Surrogate-model predictions

| compound | functional | remark | result |
|---|---|---|---|
| Y(0001) on TiSi2(111) (C49 structure) | estimated r2SCAN+rVV10 | this method has passed no lab check, and failed one on pairs that react | work of separation (WoS) 3.11 J/m^2 |
| Pm-3m TbHg(110)/I41/amd HfSiO4(101) interface | estimated r2SCAN+rVV10 | this method failed a lab check: work of separation | work of interfacial separation 2.03 J/m^2 |
| Fm-3m ScSe(100) on I41/amd MoB(001) | estimated r2SCAN+rVV10 | - | work of interfacial separation 2.1 J/m^2 |
| I222 Ag2BaSnS4(001)/I-42d CdSnP2(110) interface | estimated r2SCAN+rVV10 | - | work of interfacial separation 0.47 J/m^2 |